Estimates for ideal, clean interfaces

We ran surrogate r2SCAN+rVV10 on I-42d ZnCN2(110) on I-42m Cu2ZnGeSe4(101) and found that its work of separation is 0.84 J/m².
When a BaNb₄O₆(001) [P4/mmm]/thulium oxyiodide (001) [P4/nmm] junction is calculated with surrogate r2SCAN+rVV10 (remark: this method failed a lab check: work of separation), the work of separation is 0.59 J/m².
When a tungsten carbide (101̄0) [P6̄m2]/cobalt monosilicide (100) [P2₁3] junction is calculated with surrogate r2SCAN+rVV10, the work of separation is 4.11 J/m².
We ran surrogate r2SCAN+rVV10 on Pnma BaBr2(100) on Pm-3m CsAu(110) and found that its work of separation is 0.34 J/m².
We ran surrogate r2SCAN+rVV10 on a diplatinum silicide (101) [I4/mmm]/zirconium carbide (100) [Fm3̄m] junction and found that its work of separation is 2.75 J/m².
We ran surrogate r2SCAN+rVV10 on Pm-3m ScPt3(111) on P4/mmm SrNb4O6(001) and found that its work of separation is 1.82 J/m².
We ran surrogate r2SCAN+rVV10 on a dititanium oxide (0001) [P3̄m1]/thallium iodide (001) [Cmcm] junction (remark: this method failed a lab check: work of separation) and found that its work of separation is 1.47 J/m².
We ran surrogate r2SCAN+rVV10 on a titanium(III) oxide (112̄0) [R3̄c]/yttrium monosilicide (010) [Cmcm] junction and found that its work of separation is 1.48 J/m².
When Fm-3m CoSi2(110) on Fd-3m Bi2Sn2O7(110) is calculated with surrogate r2SCAN+rVV10 (remark: this method failed a lab check: work of separation), the work of separation is 1.68 J/m².
We ran surrogate r2SCAN+rVV10 on Im-3m Ta(100) on R3c LiNbO3(11-20) (remark: this method failed a lab check: work of separation) and found that its work of separation is 2.63 J/m².
We ran surrogate r2SCAN+rVV10 on a silver(110) [Fm3̄m]/barium orthotitanate (010) [P2₁/c] junction (remark: this method failed a lab check: work of separation) and found that its work of separation is 0.61 J/m².
We ran surrogate r2SCAN+rVV10 on P63mc InN(0001)A on P-62m CaAgP(0001) and found that its work of separation is 2.04 J/m².
We ran surrogate r2SCAN+rVV10 on a BaPd(010) [Cmcm]/discandium carbide (011̄1) [P3̄m1] junction and found that its work of separation is 1.03 J/m².
We ran surrogate r2SCAN+rVV10 on I4/mmm Ba2PbO4(001) on P-43m Cu3TaTe4(100) and found that its work of separation is 0.79 J/m².
We ran surrogate r2SCAN+rVV10 on a LaRh₂(111) [Fd3̄m]/aluminum(100) [Fm3̄m] junction and found that its work of separation is 2.89 J/m².
We ran surrogate r2SCAN+rVV10 on a molybdenum disulfide (0001) [P6₃/mmc]/beryllium carbide (111) [Fm3̄m] junction and found that its work of separation is 0.97 J/m².
We ran surrogate r2SCAN+rVV10 on P6/mmm TiB2(0001) on 6H SiC(0001)A (remark: this method failed a lab check: work of separation) and found that its work of separation is 5.45 J/m².
When Fd-3m LiGa(111) on Fm-3m Pt(111) is calculated with surrogate r2SCAN+rVV10, the work of separation is 2.73 J/m².
When a LuPd(110) [Pm3̄m]/ZrIr₃(111) [Pm3̄m] junction is calculated with surrogate r2SCAN+rVV10, the work of separation is 3.93 J/m².
We ran surrogate r2SCAN+rVV10 on a LaCuO₃(011̄2) [R3̄c]/dirhodium phosphide (100) [Fm3̄m] junction and found that its work of separation is 4 J/m².
We ran surrogate r2SCAN+rVV10 on an yttrium diboride (101̄0) [P6/mmm]/hafnium carbide (100) [Fm3̄m] junction and found that its work of separation is 5 J/m².
We ran surrogate r2SCAN+rVV10 on a cobalt digermanide (201) [Cmce]/Zr₂Ni(211) [I4/mcm] junction and found that its work of separation is 3.48 J/m².
When Fd-3m YRh2(110) on Pnma PtSi(101) is calculated with surrogate r2SCAN+rVV10, the work of separation is 3.62 J/m².
We ran surrogate r2SCAN+rVV10 on a cadmium sulfide (100) [F4̄3m]/InGaAs₂(100) [P4̄m2] [zincblende (110)] junction and found that its work of separation is 1.03 J/m².